hexagonal Fe6Sn2Si (P-62m, #189)
functional: ML-DFT-r2SCAN
Debye temperature of the mean phonon frequency: 365 K

tetragonal AgYO2 (I-42d, #122)
functional: ML-DFT-r2SCAN
Debye temperature of the mean phonon frequency: 488 K

orthorhombic Sr2Ge (Pnma, #62)
functional: ML-DFT-r2SCAN
Debye temperature of the mean phonon frequency: 195 K

orthorhombic Cd3O2S (Immm, #71)
functional: ML-DFT-r2SCAN
Debye temperature of the mean phonon frequency: 389 K

monoclinic ZnV3O9 (Cc, #9)
functional: ML-DFT-r2SCAN
Debye temperature of the mean phonon frequency: 721 K

trigonal Mn3Si2Te6 (P-31c, #163)
functional: ML-r²SCAN+rVV10
Debye temperature of the mean phonon frequency: 278 K

BiAmTeO6 (P-31c)
functional: ML-r²SCAN+U
Debye temperature of the mean phonon frequency: 617 K

orthorhombic SrLi2SnS4 (I222, #23)
functional: ML-DFT-r2SCAN
Debye temperature of the mean phonon frequency: 402 K

hexagonal La3AgSnS7 (P63, #173)
functional: ML-DFT-r2SCAN
Debye temperature of the mean phonon frequency: 341 K

orthorhombic Rb3AgAs3IrPb4 (Pna21, #33)
functional: ML-DFT-r2SCAN
Debye temperature of the mean phonon frequency: 172 K

K4NiH12Pt (P-1)
functional: ML-DFT-r2SCAN
Debye temperature of the mean phonon frequency: 1512 K

AlInFeAgS4 (P-1)
functional: ML-DFT-r2SCAN
Debye temperature of the mean phonon frequency: 389 K

Rb4Sr2Cu3Br6Cl3 (Pnma)
functional: ML-r²SCAN+rVV10
Debye temperature of the mean phonon frequency: 192 K

rhombohedral Ba4TlFeCuNiO12 (R3m, #160)
functional: ML-r²SCAN+U
Debye temperature of the mean phonon frequency: 538 K

hexagonal Sc3Cu4Ge2 (P-62m, #189)
functional: ML-DFT-r2SCAN
Debye temperature of the mean phonon frequency: 326 K

orthorhombic K2TiAs2 (Ibam, #72)
functional: ML-DFT-r2SCAN
Debye temperature of the mean phonon frequency: 270 K

NaCl-type KH
functional: ML-r²SCAN+rVV10
Debye temperature of the mean phonon frequency: 686 K

tetragonal Ca2CuSi2O7 (P-421m, #113)
functional: ML-DFT-r2SCAN
Debye temperature of the mean phonon frequency: 810 K

monoclinic Ba2ZnAsN (P21/m, #11)
functional: ML-r²SCAN+rVV10
Debye temperature of the mean phonon frequency: 312 K

orthorhombic InGa4Sb5 (Imm2, #44)
functional: ML-DFT-r2SCAN
Debye temperature of the mean phonon frequency: 265 K

monoclinic Nb3Ta2N4 (C2/m, #12)
functional: ML-DFT-r2SCAN
Debye temperature of the mean phonon frequency: 638 K

CaCu2O3 (Cmmm)
functional: ML-DFT-r2SCAN
Debye temperature of the mean phonon frequency: 582 K

Ga2SbP (P-4m2)
functional: ML-DFT-r2SCAN
Debye temperature of the mean phonon frequency: 367 K

MnAuF6 (C2/c)
functional: ML-r²SCAN+U
Debye temperature of the mean phonon frequency: 555 K

rhombohedral LiMg3SnSbO8 (R3m, #160)
functional: ML-DFT-r2SCAN
Debye temperature of the mean phonon frequency: 760 K

cubic Y3AlCrC2 (P-43m, #215)
functional: ML-DFT-r2SCAN
Debye temperature of the mean phonon frequency: 502 K

MnSnAs4H8Cl4 (P1)
functional: ML-r²SCAN+rVV10
Debye temperature of the mean phonon frequency: 1189 K

BMo (Im-3)
functional: ML-DFT-r2SCAN
Debye temperature of the mean phonon frequency: 741 K

monoclinic CuTeAu (Cm, #8)
functional: ML-r²SCAN+rVV10
Debye temperature of the mean phonon frequency: 197 K

CaO2 (C2/c)
functional: ML-DFT-r2SCAN
Debye temperature of the mean phonon frequency: 654 K

trigonal Ca2SnTe3 (P-3m1, #164)
functional: ML-r²SCAN+rVV10
Debye temperature of the mean phonon frequency: 210 K

Ca11In3Al4 (Imm2)
functional: ML-DFT-r2SCAN
Debye temperature of the mean phonon frequency: 271 K